As1 Bi1 Cr2 O12 Si2 in P$\bar{1}$ by ML-r2SCAN+U → electron effective mass 6.3 m0
Ba2 O7 Ru2 in Ima2 by ML-r2SCAN meta-GGA → electron effective mass 1.90 m0
Ca1 F6 U1 in P6$_{3}$/m by ML-r2SCAN+U+rVV10 → electron effective mass 29 m0
Al1 As1 Se3 in C2/m by ML-r2SCAN+rVV10 → electron effective mass 0.34 m0
Al4 O16 P1 V3 in Imm2 by ML-HSE06 + spin-orbit coupling → electron effective mass 5.3 m0
La2 N6 Zr3 in C2/c by ML-r2SCAN meta-GGA → electron effective mass 0.61 m0
H4 N2 O3 Se2 Te5 in P$\bar{1}$ by ML-r2SCAN+rVV10 → electron effective mass 0.62 m0
As3 Li1 O12 Zr2 in R$\bar{3}$c by ML-r2SCAN meta-GGA → electron effective mass 3.0 m0
Cl6 Ge1 In1 Tl1 in P312 by ML-r2SCAN+rVV10 → electron effective mass 0.95 m0
Cu1 Nd2 Sb1 Se5 in Pnma by ML-r2SCAN+rVV10 → electron effective mass 0.56 m0
Ag1 F8 Sn1 Tl2 in I4/mmm by ML-r2SCAN+rVV10 → electron effective mass 6.8 m0
KCdP in Pnma by ML-r2SCAN meta-GGA → electron effective mass 0.137 m0
As2 K2 Li1 Lu1 in Ibam by ML-r2SCAN+rVV10 → electron effective mass 1.00 m0
Mg2 Ni1 O18 Sb6 W3 in P1 by ML-r2SCAN meta-GGA → electron effective mass 3.3 m0
C6H8Ba2F6N4 in C2/c by ML-r2SCAN+rVV10 → electron effective mass 5.3 m0
Am1 Ba2 O6 Ta1 in R$\bar{3}$ by ML-r2SCAN meta-GGA → electron effective mass 3.1 m0
F4 Fr1 H5 I2 O6 in P2$_{1}$/c by ML-r2SCAN meta-GGA → electron effective mass 2.13 m0
La1 N4 Y3 in P2/c by ML-r2SCAN meta-GGA → electron effective mass 0.250 m0
Zr2O3(CO3) in P-1 by ML-r2SCAN+rVV10 → electron effective mass 2.19 m0
ordered Cs$_{0.5}$Li$_{0.5}$MgSb in P4mm by ML-r2SCAN+rVV10 → electron effective mass 0.35 m0
Ag3NbSe2S2 in Cc by ML-r2SCAN meta-GGA → electron effective mass 1.61 m0
O6 Ta2 Zr1 in Cm by ML-r2SCAN+U → electron effective mass 1.84 m0
Pt(MoO4)2 in C2/m by ML-r2SCAN+rVV10 → electron effective mass 1.04 m0
O24 P6 V1 W3 in P1 by ML-r2SCAN+U → electron effective mass 6.2 m0